Machine-learning estimates:

crystal & space group & theory & result \\
\hline
tetragonal LiAl7S7F8 & I4/mmm, no. 139 & ML-hybrid DFT (HSE06) & electronic contribution to the dielectric constant 3.59 \\
monoclinic Cd2Sb2O7 (cadmium pyroantimonate) & P21, no. 4 & ML-DFT (r2SCAN) & electronic contribution to the dielectric constant 4.40 \\
rhombohedral CaSn2I6 & R-3m, no. 166 & ML-DFT (r2SCAN) & clamped-ion permittivity ε∞ computed with the r2SCAN functional 5.34 \\
tetragonal ScSnTaO6 & P42nm, no. 102 & ML-DFT (r2SCAN) & clamped-ion permittivity ε∞ computed with the r2SCAN functional 4.53 \\
orthorhombic Sr6Al5SbAs10 & Pnma, no. 62 & ML-HSEsol & electronic contribution to the dielectric constant 8.8 \\
triclinic Na2Dy(SO3)2·2H2O & P-1, no. 2 & ML-hybrid DFT (HSE06) & electronic contribution to the dielectric constant 2.60 \\
LiYTi2O6 & R3 & ML-DFT (r2SCAN) & clamped-ion permittivity ε∞ computed with the r2SCAN functional 4.85 \\
monoclinic Ba2Te3O10 & C2/m, no. 12 & ML-DFT (r2SCAN) & electronic contribution to the dielectric constant 4.42 \\